{"formula": "amorphous silicon boron oxynitride (B/(Si+B) = 0.19, N/(N+O) = 0.39)", "xc": "ML-r2SCAN+rVV10", "remark": "a learned potential made the glass", "formation energy per atom [eV per atom]": -2.06}
{"formula": "amorphous silicon aluminum oxynitride (Al/(Si+Al) = 0.08, N/(N+O) = 0.33)", "xc": "ML-r2SCAN+rVV10", "remark": "a learned potential made the glass", "formation energy per atom [eV per atom]": -2.24}
{"formula": "amorphous Ge34As8Se58", "xc": "ML-r2SCAN+rVV10", "remark": "a learned potential made the glass", "formation energy per atom [eV per atom]": -0.15}
{"formula": "Zr0.5Cu0.38Si0.12 metallic glass", "xc": "ML-DFT (r2SCAN)", "remark": "a learned potential made the glass", "formation energy per atom [eV per atom]": -0.22}
{"formula": "amorphous gallium zirconium oxynitride (Zr/(Ga+Zr) = 0.12, N/(N+O) = 0.41)", "xc": "ML-r2SCAN+rVV10", "remark": "a learned potential made the glass", "formation energy per atom [eV per atom]": -1.56}
{"formula": "Y0.66Ta0.21Co0.13 metallic glass", "xc": "ML-DFT (r2SCAN)", "remark": "a learned potential made the glass", "formation energy per atom [eV per atom]": 0.18}
{"formula": "a-Si0.53Se0.15S0.32", "xc": "ML-r2SCAN+rVV10", "remark": "a learned potential made the glass", "formation energy per atom [eV per atom]": -0.30}
{"formula": "amorphous aluminum silicon oxynitride (Si/(Al+Si) = 0.22, N/(N+O) = 0.6)", "xc": "ML-r2SCAN+rVV10", "remark": "a learned potential made the glass", "formation energy per atom [eV per atom]": -1.99}